Surrogate-model predictions

crystal, space group, system, theory, remark, result
α-quartz SiO2, -, defect pair of arsenic replacing silicon and a potassium interstitial defect, ML-HSE06 hybrid DFT, -, pairing energy for As_Si^- + K_i^+ -> (As_Si–K_i)^0 (positive means attraction) 1.72 eV
sapphire (Al2O3), -, defect pair of an aluminum vacancy and a native oxygen interstitial, ML-HSE06 hybrid DFT, -, "pairing energy for n-type limit, EF = Ec (positive means attraction) -1.02 eV"
rhombohedral LaAlO3, R-3c, As on O's site next to interstitial C, ML-predicted HSE06 hybrid DFT, -, pairing energy for neutral pair from neutral constituents (positive means attraction) 1.7 eV
cuprite Cu2O, -, defect pair of titanium replacing copper and a copper vacancy, ML-HSE06 hybrid DFT, -, pairing energy for EF = Ev + Eg/2 (positive means attraction) 0.84 eV
garnet Y3Al5O12, -, "Hf_i diffusion, q=0", ML-predicted r2SCAN meta-GGA, -, migration barrier 1.17 eV
AlN, -, defect pair of germanium replacing aluminum and a potassium interstitial defect, ML-estimated HSE06 hybrid DFT, -, pairing energy for Ge_Al^- + K_i^- -> (Ge_Al–K_i)^2- (positive means attraction) 1.26 eV
GaN, -, defect pair of a beryllium interstitial defect and a copper interstitial defect, estimated HSE06 hybrid DFT, -, "pairing energy for p-type limit, EF = Ev (positive means attraction) -1.23 eV"
4H-SiC, P63mc, Be on Si's site next to O on Si's site, estimated HSE06 hybrid DFT, -, pairing energy for neutral pair from neutral constituents (positive means attraction) 2.89 eV
monoclinic InGaZnO4, No. 10, "defect pair of lanthanum replacing gallium and zirconium replacing gallium, ordered mixed crystal", estimated HSE06 hybrid DFT, -, "pairing energy for p-type limit, EF = Ev (positive means attraction) -0.09 eV"
zinc-blende SiGe, F-43m, "S on Si's site next to interstitial H, an ordered alloy", ML-HSE06 hybrid DFT, shallow levels aren't counted, ε(0/-) − Ev 1.01 eV
β-Ga2O3, C2/m, Mo on Ga's site next to Sn on Ga's site, ML-estimated HSE06 hybrid DFT, -, pairing energy for Mo_Ga^3+ + Sn_Ga^+ -> (Mo_Ga–Sn_Ga)^4+ (positive means attraction) -1.07 eV
sinoite (Si2N2O), -, defect pair of tin replacing silicon and an iron interstitial defect, ML-HSE06 hybrid DFT, shallow levels aren't counted, ε(+/0) − Ev 3.08 eV
2H-MoS2, P63/mmc, As on Mo's site next to W on Mo's site, ML-estimated HSE06 hybrid DFT, -, pairing energy for As_Mo^0 + W_Mo^0 -> (As_Mo–W_Mo)^0 (positive means attraction) -0.1 eV
BN, F-43m, Si on N's site next to interstitial K, ML-estimated HSE06 hybrid DFT, shallow levels aren't counted, ε(+/0) − Ev 1.61 eV
monoclinic HfO2, -, defect pair of potassium replacing hafnium and a vanadium interstitial defect, estimated HSE06 hybrid DFT, -, pairing energy for K_Hf^3- + vanadium_i^- -> (K_Hf–vanadium_i)^4- (positive means attraction) -0.1 eV
Ge, -, defect pair of a copper interstitial defect and a hydrogen interstitial defect, ML-estimated HSE06 hybrid DFT, -, pairing energy for EF = Ev + Eg/2 (positive means attraction) 0.85 eV
ZrO2, P42/nmc, "Au migration by the interstitial mechanism, tetragonal, charge +3", estimated HSE06 hybrid DFT, -, migration barrier 2.36 eV
GaAs, -, defect pair of fluorine replacing arsenic and an oxygen interstitial defect, surrogate HSE06 hybrid DFT, -, pairing energy for F_As^2+ + O_i^0 -> (F_As–O_i)^2+ (positive means attraction) 0.74 eV
β-Si3N4, -, defect pair of lanthanum replacing silicon and magnesium replacing silicon, ML-HSE06 hybrid DFT, -, pairing energy for neutral pair from neutral constituents (positive means attraction) 1.59 eV
bixbyite In2O3, -, "W_i diffusion, q=+4", estimated HSE06 hybrid DFT, -, migration barrier 1.74 eV
ZnTe, -, "Co_i diffusion, q=+3", surrogate HSE06 hybrid DFT, -, migration barrier 0.87 eV
wurtzite ZnO, P63mc, Ga on O's site next to a vacancy of Zn, ML-estimated HSE06 hybrid DFT, shallow levels aren't counted, ε(0/-) − Ev 2.06 eV
tetragonal ZrSiO4, No. 141, defect pair of antimony replacing zirconium and a nickel interstitial defect, surrogate HSE06 hybrid DFT, -, pairing energy for neutral pair from neutral constituents (positive means attraction) 0.9 eV
alpha-SnO, No. 129, defect pair of potassium replacing tin and a chromium interstitial defect, surrogate HSE06 hybrid DFT, -, "pairing energy for n-type limit, EF = Ec (positive means attraction) 0.58 eV"